Estimated by a model fitted to DFT

{"formula": "polar orthorhombic HfO2", "case": "substitutional Ta on the Hf site and substitutional W on the Hf site side by side", "xc": "ML-HSE06", "charge-conserving binding energy for Ta_Hf(-4) + W_Hf(-4) → Ta_Hf–W_Hf(-8) [eV]": -1.08}
{"formula": "silicon", "case": "Au at a site normally held by Si next to Pt occupying one Si site", "xc": "ML-predicted HSE06", "defect-pair binding energy for Au_Si(0) + Pt_Si(0) → Au_Si–Pt_Si(0) [eV]": 1.48}
{"formula": "3C-SiC", "sg": "F-43m", "case": "B_C-I_C pair", "xc": "surrogate HSE06", "binding energy for all-neutral constituents [eV]": 2.4}
{"formula": "β-Ga2O3", "case": "complex of a W_Ga substitution and a F_i interstitial", "xc": "ML-estimated HSE06", "binding energy (positive if they attract) (Fermi level at the conduction band's bottom) [eV]": 0.27}